Machine-learning estimates, not calculations

Calculations on the N interstitial paired with Al incorporated on the Si sublattice in 4H-silicon carbide with ML-DFT-HSE06 (remark: shallow levels aren't counted) yield a transition level ε(+1/+2) measured from the VBM of 0.15 eV.
Calculations on a Hf vacancy defect paired with Mg incorporated on the Si sublattice in hafnium silicate (space group I41/amd) with ML-predicted DFT-HSE06 (remark: shallow levels aren't counted) yield a transition level ε(−6/−4) measured from the VBM of 3.13 eV.
Calculations on the Cl interstitial paired with La incorporated on the Sn sublattice in romarchite (tin monoxide) with ML-estimated DFT-HSE06 yield an Eb ((La_Sn-Cl_i)× formed from La_Sn′ + Cl_i•, energy cost of separating the pair) of 0.8 eV.
Calculations on In on C's site next to S on C's site in C (space group Fd-3m) with ML-DFT-HSE06 yield an Eb (EF at the CBM, energy cost of separating the pair) of 0.81 eV.
Calculations on Be hopping between interstitial positions in zinc selenide (space group F-43m) (zinc-blende, charge state 0) with estimated DFT-r2SCAN yield a migration barrier of 0.79 eV.
With ML-predicted DFT-HSE06, we obtain for a native Ga interstitial paired with Fe incorporated on the Ga sublattice in α-gallium nitride (remark: shallow levels aren't counted) a transition level ε(0/+2) measured from the VBM of 2.62 eV.
Calculations on the Fe interstitial paired with an Al vacancy defect in α-alumina with surrogate DFT-HSE06 (remark: shallow levels aren't counted) yield a transition level ε(+2/+3) measured from the VBM of 0.35 eV.
With ML-DFT-HSE06, we obtain for In on Ga's site next to Zn on Ga's site in beta-Ga2O3 (space group C2/m) (remark: shallow levels aren't counted) a transition level ε(0/+1) measured from the VBM of 0.65 eV.
Calculations on In on Zn's site next to interstitial Zn in wurtzite ZnO (space group P63mc) with ML-estimated DFT-HSE06 yield an Eb ((In_Zn-Zn_i)• formed from In_Zn• + Zn_i•• + 2 e⁻, energy cost of separating the pair) of -0.5 eV.
Calculations on Mn hopping between interstitial positions in GaInAs2 (space group P-4m2) (ordered zinc-blende, charge state +3) with ML-estimated DFT-r2SCAN yield a migration barrier of 0.79 eV.
Calculations on Ga incorporated on the Sn sublattice paired with Cl incorporated on the O sublattice in rutile tin dioxide (space group P42/mnm) with estimated DFT-HSE06 (remark: shallow levels aren't counted) yield a donor ionization energy (0/+1) of 2.22 eV.
With ML-DFT-HSE06, we obtain for La on Ga's site next to Mg on In's site in InGaZnO4 (space group P2/m) (an ordered alloy) (remark: shallow levels aren't counted) an acceptor ionization energy (−1/0) of 0.75 eV.